# Output of a DFT surrogate for known or invented materials

## V3Rh on β-Ga2O3(001)
ML-DFT (r2SCAN) results
energy per unit interface area: 0.24 J m⁻²